Estimated by a model fitted to DFT

crystal; functional; remark; interfacial work of separation [J/m2]
Li2SiO3(100)–Ca(111) interface; surrogate r2SCAN+rVV10; this method failed a lab check: a work of adhesion's change between two substrates; 0.56